Estimates, from a fitted model

# ML-estimated Debye temperature [kelvins]; ML-estimated enthalpy of formation [eV/atom]; ML-estimated total thermal conductivity [W/(m K)]; ML-estimated bulk modulus [GPa]
EuV6Sn6 = 360 -0.27 3.16 107
NbTaSnCoZr = 310 -0.38 5.9 165
SrAs3 = 230 -0.63 1.19 41.4
LaLi2 = 200 -0.02 13.1 20.8
NbMnCo2 = 380 -0.20 32.0 200
YSi2Rh3 = 470 -1.1 24.9 185
VNiRuSi [No. 216] = 350 -0.47 6.9 219
Sr2Mn2BeP2O2 = 340 -1.8 2.93 73
Si7B3 = 740 0.00 34.4 133
NdNi2B2S = 440 -0.8 16.7 149
BReSi = 620 -0.41 40.9 292
Pb1.36Bi0.64Pd = 150 -0.26 14.8 70
YbFe4Si2 = 380 -0.43 8.2 143
Ba0.93Sr0.07Pb3 = 130 -0.47 8.5 33.7
La4ReSi3 [No. 140] = 240 -0.71 1.75 71
Cr2SN = 490 -0.71 7.7 143
Na2Si2Ca3S8 = 320 -1.7 1.59 39.3
Zr2Ni0.61Fe0.39 = 230 -0.30 7.2 103
ordered Ba0.75Ca2.25Ge2O5 = 350 -2.5 1.94 70
Mn1.96Zn0.7Rh5B2 = 370 -0.45 17.1 211
YFe3Au9 = 200 -0.16 16.0 145
Ba0.92Ni4Sb8.2Sn3.8 = 260 -0.32 14.3 79
ZrPdAl = 320 -0.8 12.6 143
P0.23IrS0.77 = 270 -0.38 15.4 181